ML-HSE06 gives InTi$_{4}$N$_{2}$S (space group P$\bar{6}$m2, #187) a predicted band gap of 0.00 eV. ML-r2SCAN+rVV10 predicts that a-ZrO$_{2}$–TiO$_{2}$–La$_{2}$O$_{3}$ (80.4 mol% ZrO$_{2}$, 13.8 mol% TiO$_{2}$, 5.8 mol% La$_{2}$O$_{3}$) (remark: a learned potential made the glass) has a formation energy per atom of -3.65 eV atom⁻¹. ML-r2SCAN gives a-SiO$_{2}$ with a Ru$_{3}$Ta metal gate (remark: a learned potential made the glass) a rigid work of separation of 1.16 J/m^2. ML-r2SCAN+rVV10 predicts that P63/mmc Co(0001) on Pnnm InS(010) (remark: this method failed a lab check) has a work per unit area to separate the interface into two free surfaces of 2.17 J/m^2. ML-r2SCAN gives the a-SiO$_{2}$/a-HfO$_{2}$ interface with B–Po oxide interlayer (cation ratio 75:25) (remark: a learned potential made the glass; this method failed a lab check; the HfO2 is largely crystalline) a threshold voltage shift of -0.756 V. ML-HSE06 gives Hg$_{3}$TeS$_{4}$ (1 0 2) (space group I$\bar{4}$2m, #121) (from the bulk band edges) an IP of 5.76 eV. an ML model of a dielectric-dependent hybrid+SOC predicts that the β-(Al$_{x}$Ga$_{1-x}$)$_{2}$O$_{3}$ (x = 0.375)/β-Al$_{0.5}$In$_{0.25}$Ga$_{1.25}$O$_{3}$ interface on β-AlGaO$_{3}$(010) (remark: this method failed a lab check) has an E$_{c}$(β-Al$_{0.5}$In$_{0.25}$Ga$_{1.25}$O$_{3}$) - E$_{c}$(β-Al$_{0.75}$Ga$_{1.25}$O$_{3}$) of -0.64 eV. ML-r2SCAN+rVV10 gives intermetallic Ca$_{2}$SnBi$_{4}$ (space group I4/mmm, #139) an ω$_{p}$ of 6.40 eV. ML-r2SCAN+rVV10 gives a film of Pnma TaVO$_{5}$ (100) on F$\bar{4}$3m InP (111)A, fit 2 (remark: this method failed a lab check) a work per unit area to separate the interface into two free surfaces of 0.64 J/m^2. ML-HSE06 predicts that NiGeAs$_{2}$ (space group P$\bar{4}$m2, #115) has a predicted band gap of 0.00 eV. ML-r2SCAN gives NdPd2AlSi (space group P4/nmm, no. 129) (remark: 4f levels left out) a predicted band gap of 0.00 eV. ML-r2SCAN+rVV10 with HSE06 band edges gives P6$_{3}$/mmc NbSe$_{2}$ (0001) deposited on P2/c ZnWO$_{4}$ (110) (remark: this method failed a lab check) a Schottky barrier Φ$_{n}$ of 1.39 eV. ML-r2SCAN+rVV10 gives Ga$_{8}$Cu$_{3}$Te$_{6}$As$_{4}$AuSe$_{2}$ (0 1 0) (space group P2$_{1}$/c, #14) an E$_{surf}$ of 0.51 J/m^2. ML-r2SCAN+rVV10 gives amorphous Ni91Y9 oxide (remark: a learned potential made the glass) an elastic modulus (E) of 105 GPa. an ML model of a learned potential gives a-Ga$_{5}$Si$_{38}$Se$_{57}$ (at.%) a ρ of 3.28 g/cc. ML-HSE06 predicts that the (100) surface of UH8S14O6 (space group C2/m) (from the bulk band edges) has an IP of 6.49 eV. ML-r2SCAN+rVV10 with HSE06 band edges gives P4/ncc Sr$_{3}$SiO$_{5}$ (101) with a P4$_{2}$/nmc ZrO$_{2}$ (001) overlayer an E$_{v}$(ZrO$_{2}$) - E$_{v}$(Sr$_{3}$SiO$_{5}$) of -1.19 eV. ML-HSE06+SOC predicts that the In$_{0.375}$Al$_{0.625}$As$_{0.75}$P$_{0.25}$/AlAs$_{1-x}$Sb$_{x}$ (x = 0.5625) interface on GaAs$_{0.6875}$Sb$_{0.3125}$(001) (remark: this method failed a lab check) has an E$_{v}$(In$_{0.375}$Al$_{0.625}$As$_{0.75}$P$_{0.25}$) - E$_{v}$(AlAs$_{0.4375}$Sb$_{0.5625}$) of -0.57 eV. ML-r2SCAN+rVV10 predicts that NF3·3HF (space group P1) has a predicted band gap of 6.94 eV. ML-r2SCAN gives YAlSn (space group I-42m) an ω$_{p}$ of 2.41 eV. ML-r2SCAN predicts that Ba$_{2}$In$_{2}$SbAs$_{3}$ (space group P2$_{1}$/c, #14) has a compression modulus of 37.8 GPa. ML-RPBE predicts that intermetallic NiGaSn (10$\bar{1}$4) (space group R$\bar{3}$m, #166) has a ΔE_O (RPBE) of 0.67 eV. ML-r2SCAN gives Sb-doped Co at 600 K an intergranular segregation free energy of -0.68 eV. ML-RPBE gives intermetallic Pt$_{4}$Zn$_{7}$Ga (0 0 1) (space group P$\bar{1}$, #2) a RPBE adsorption energy of CH$_{3}$ of 1.04 eV. ML-r2SCAN+rVV10 predicts that Zr3TiO8 (space group R-3m) (remark: without LO-TO splitting) has an ω$_{max}$(Γ) of 738 cm^-1. ML-HSE06+SOC predicts that the In$_{0.625}$Al$_{0.375}$As$_{0.75}$Sb$_{0.25}$/In$_{x}$Ga$_{1-x}$As (x = 0.4375) interface on GaAs(001) (remark: this method failed a lab check) has an E$_{c}$(In$_{0.4375}$Ga$_{0.5625}$As) - E$_{c}$(In$_{0.625}$Al$_{0.375}$As$_{0.75}$Sb$_{0.25}$) of -0.28 eV. ML-r2SCAN+rVV10 with HSE06 band edges predicts that Fmmm Cs2P3(001) on Fm-3m NaF(100) has an E$_{v}$(Cs$_{2}$P$_{3}$) - E$_{v}$(NaF) of 6.33 eV. ML-r2SCAN gives ScAg3Ge2O7 (space group P-1) an average electron effective mass of 0.43 m0. ML-r2SCAN+rVV10 predicts that a film of I4/mcm Mo$_{5}$Si$_{3}$ (101) on P3$_{2}$21 SiO$_{2}$ (10$\bar{1}$0) (remark: this method failed a lab check) has a work per unit area to separate the interface into two free surfaces of 2.94 J/m^2. ML-r2SCAN+rVV10 gives Li$_{3}$PO$_{4}$ (110) covered by Cu (001) (remark: this method failed a lab check) a reversible work per unit area to separate the interface into two free surfaces of 0.52 J/m^2. ML-r2SCAN+rVV10 gives the (2 0 1) face of lanthanum cobalt antimonide La$_{2}$CoSb$_{3}$ (space group Pnma, #62) an E$_{surf}$ of 0.93 J/m^2. ML-r2SCAN gives the (110) surface of RhMoSbO6 (space group P42nm) an IP of 5.73 eV.